non-crystalline Sb$_{63}$B$_8$Te$_8$S$_{21}$ | ML-r²SCAN+rVV10 (remark: a learned potential made the glass) | Young's modulus of elasticity 28 GPa
DyMg2Rh3 in P-3m1 | ML-DFT-r2SCAN | plasma frequency ω$_p$ 5.3 eV
amorphous Si61Al39 oxynitride with 19% N | ML-DFT-r2SCAN (remark: a learned potential made the glass) | formation energy E$_f$ -2.6 eV/atom
KAgGa$_2$Cl$_8$ in P-3 | ML-DFT-HSE06 | predicted E$_{gap}$ 4.7 eV
BaLa$_7$Cu$_{21}$O$_{44}$ in I-4m2 | ML-r²SCAN and HSE06 | high-frequency dielectric constant ε$_∞$ 7.4
(010) Ba$_2$AgGe$_3$ surface in Fmmm | ML-DFT-r2SCAN | surface energy γ 0.8 J m-2
(001) W$_2$CoIr surface in P4/mmm | ML-r²SCAN+rVV10 | E$_{vac}$ − E$_F$ 4.8 eV
crystalline Zr3WN4 on amorphous HfSiO4 with 7 O/nm² between them | ML-DFT-r2SCAN (remark: a learned potential made the glass) | rigid work of separation 3.2 J m-2
non-crystalline Ga$_8$As$_{62}$Te$_9$S$_{21}$ | an ML model of a learned potential | ρ$_{mass}$ 4.3 g/cm^3
MgIn2Se4 in C2/m, (11-2) surface | ML-DFT-r2SCAN | ionization potential 5.9 eV
Co$_7$Pt in Fm-3m | ML-DFT-r2SCAN | bulk modulus 215 GPa
Zr in Au at 900 K | ML-DFT-r2SCAN | Gibbs free energy of grain boundary segregation -0.2 eV
Cu$_3$NbTe$_4$ in P-43m, Ru incorporated on the Nb sublattice (Ru$_\text{Nb}$), at the allowed chemical potentials that minimize its formation energy | ML-r²SCAN+rVV10 with HSE06 band edges (remark: further charges may be stable) | formation energy (E$_F$ = E$_g$/2) 0.9 eV
(20-1) Sc$_2$MoS$_2$ surface in C2/m | ML-DFT-r2SCAN | surface energy γ 0.7 J m-2
CoTiO3 in R-3 | ML-r²SCAN+U and HSE06 | high-frequency dielectric constant ε$_∞$ 5.2
CaAs2S4 in Cmcm | ML-DFT-HSE06 | predicted E$_{gap}$ 0.8 eV